Values estimated by a neural network for possibly hypothetical materials (not simulated directly).

We ran ML-r²SCAN+rVV10 on the Cs2PdCl2F2(001) surface (Cmmm) and found that its surface energy is 0.22 J/m².
When neptunium tin oxide (Np2SnO2) (I4/mmm) is calculated with ML-r2SCAN, the shear modulus is 37.6 GPa.
We ran ML-r2SCAN on the (101) surface of AuSn3P (P21/m) and found that its work function is 4.29 eV.
When palladium copper gold boride (Pd6Cu4Au6B) (Im-3m) is calculated with ML-r2SCAN, the energy of formation is -0.11 eV per atom.
We ran ML-r2SCAN on the (212) surface plane of MgAu6 intermetallic (P4/mmm) and found that its adsorption energy of N by r2SCAN is 1.86 eV.
When amorphous Se0.57Te0.23Sb0.15Ge0.05 is calculated with an ML model of a learned potential, the density is 4.98 g/cm³.
We ran ML-r2SCAN on MnCuAu2 intermetallic (I4/mmm) and found that its bulk modulus is 140 GPa.
When Pt(111) bonded to Mo2N(001) (anti-anatase type) is calculated with ML-r²SCAN+rVV10 (remark: this method failed a lab check), the work of separation is 4.00 J/m².
When Ni(111) bonded to TaC(110) (rock salt type) is calculated with ML-r²SCAN+rVV10 (remark: this method failed a lab check), the work of separation is 4.64 J/m².
We ran ML-r2SCAN on the (118) surface of LuSiNb4 (I4/mmm) and found that its work function is 3.68 eV.
We ran ML-r²SCAN+U on Li2In3B3O10 (P1) and found that its bulk modulus is 120 GPa.
When Fe5Sb2Al7 (Cmmm) is calculated with ML-r2SCAN, the shear modulus is 53 GPa.
We ran ML-HSE06 on BaSc(BO3)2 (R-3) and found that its predicted band gap is 0.00 eV.
When H_i in calcium vanadium oxide (CaV2O6) (C2/m) is calculated with ML-r²SCAN with HSE06 band edges (remark: further charges may be stable), the transition level above valence band (+1/0) is 2.77 eV.
When Se_P in SiP2 (Pbam) is calculated with ML-DD-RSH-CAM (remark: further charges may be stable), the transition level above valence band (+1/0) is 1.69 eV.
When tetragonal WSi2(001) with a cubic YPt3(110) overlayer is calculated with ML-r²SCAN+rVV10 (remark: this method failed a lab check), the work of separation is 4.69 J/m².